formula & space group & theory & free-carrier plasma frequency [eV] \\
\hline
ScCu2Al4 & P-1 & ML-r2SCAN meta-GGA & 4.39 \\
monoclinic Ti3Ni2Pd & P2/m & ML-r2SCAN meta-GGA & 3.55 \\
triclinic Ca10Sn4Au9 & P1 & ML-r2SCAN meta-GGA & 2.18 \\
LaPdIr2 & Cmcm & ML-r2SCAN meta-GGA & 3.56 \\
rhombohedral Sc3RhPt8 & R-3m & ML-r2SCAN meta-GGA & 3.72 \\
monoclinic AlMo3N5 & P2/c & ML-r2SCAN meta-GGA & 1.64 \\
cubic IrInSn & F-43m & ML-r2SCAN meta-GGA & 7.12 \\
tetragonal BaRu2AsP & I4mm & ML-r2SCAN meta-GGA & 3.13 \\
AmNaH4 & Cmc21 & ML-r2SCAN meta-GGA & 0.48 \\
Ti8BiCa2 & C2/m & ML-r2SCAN meta-GGA & 1.27 \\
GdCu4Ag & F-43m & ML-r2SCAN meta-GGA & 3.28 \\
tetragonal Ag2ZnAlSe4 & I-4 & ML-r2SCAN+rVV10 & 2.07 \\
monoclinic Ba4ZnCu2Ge3Au6 & Cm & ML-r2SCAN meta-GGA & 2.88 \\
tetragonal Y8NiSn2 & I-42m & ML-r2SCAN meta-GGA & 1.40 \\
tetragonal YPd2Ag & I4/mmm & ML-r2SCAN meta-GGA & 4.62 \\
RhPt5 & P-3m1 & ML-r2SCAN meta-GGA & 7.05 \\
tetragonal TiZn11 & I4_1/amd & ML-r2SCAN meta-GGA & 3.48 \\
orthorhombic TaCoZn & Cmcm & ML-r2SCAN meta-GGA & 3.40 \\
tetragonal Ni3GaSi5 & P4mm & ML-r2SCAN meta-GGA & 5.74 \\
tetragonal La2Ni3CuTi4 & P-4m2 & ML-r2SCAN meta-GGA & 2.71 \\
rhombohedral Y3Zn8Ga & R3m & ML-r2SCAN meta-GGA & 3.37 \\
ZrTiAu6 & C2/m & ML-r2SCAN meta-GGA & 3.57 \\
rhombohedral RuAl2 & R3m & ML-r2SCAN meta-GGA & 0.95 \\
hexagonal Sr6NiIn2 & P-62m & ML-r2SCAN meta-GGA & 2.10 \\